* cubic MnFeCoIn (F-43m, cubic): ML-DFT-r2SCAN bulk modulus 116 GPa
* R-3c LaAlO3(01-12) on I4/mmm Ba2SnO4(001): ML-r2SCAN+rVV10 with HSE06 band edges valence offset (film less substrate) 0.31 eV
* (111)-oriented monoclinic Sr3La4Si9Bi8O39 surface (Cm, monoclinic): ML-DFT-r2SCAN surface energy 0.86 J/m2
* (010)-oriented orthorhombic Mg25Co12SnPd2Au6 surface (Cmcm, orthorhombic): ML-DFT-r2SCAN work function 3.93 eV
* monoclinic Cs2Y2US6 (C2/m, monoclinic): ML-r2SCAN+rVV10 hole mass 20.8 m_e
* LuVZn2O5 (I41/a): ML-DFT-r2SCAN estimated band gap 0.71 eV
* trigonal Li2ThN2 (P-3m1, trigonal): ML-DFT-r2SCAN energy of formation -1.21 eV/atom
* (HfO2)0.72(Ta2O5)0.086(WO3)0.137(Sc2O3)0.057 glass: ML-DFT-r2SCAN (remark: a learned potential made the glass) static dielectric constant 17.8
* (La2O3)0.56(Lu2O3)0.31(Al2O3)0.13 glass: ML-r2SCAN with HSE06's shift (remark: a learned potential made the glass; this method failed a lab check) estimated Tauc gap 5.12 eV
* tetragonal Ag5IrPb2 (P-4m2, tetragonal): ML-DFT-r2SCAN shear modulus 21.8 GPa
* InP/GaAs1−xPx (x = 0.1875) heterojunction, (001) orientation, at the in-plane lattice constant of GaAs: ML-HSE06 + SOC (remark: this method failed a lab check) hole barrier from the first layer into the second -0.22 eV
* RbTmO2 (R-3m), N on O's site: ML-r2SCAN with HSE06 band edges (remark: further charges may be stable; 4f levels left out) transition level above valence band (0/-1) 2.48 eV
* InxGa1−xAs (x = 0.0625)/AlP1−xSbx (x = 0.0625) heterojunction, (110) orientation, at the in-plane lattice constant of GaAs: ML-HSE06 + SOC (remark: this method failed a lab check) electron barrier from the first layer into the second -0.13 eV
* orthorhombic Cs2Ga2SiTeS5 (Cmc21, orthorhombic): ML-r2SCAN+rVV10 estimated band gap 2.60 eV
* tetragonal MgCdSe2 (P-4m2, tetragonal): ML-r2SCAN+rVV10 (remark: without LO-TO splitting) top optical phonon 290 cm-1
* Sc4Co3Ru (Im-3m): ML-DFT-r2SCAN estimated band gap 0.00 eV